ML estimates for materials that may not exist (not calculations)

compound & space group & functional & result \\
\hline
Zr5Bi & #189 & ML-r2SCAN meta-GGA & lowest of the three principal unscreened plasma energies 2.75 eV \\
BaPb2CdF8 & Pmmm & ML-r2SCAN meta-GGA & estimated Eg^dir (with SOC) 4.26 eV \\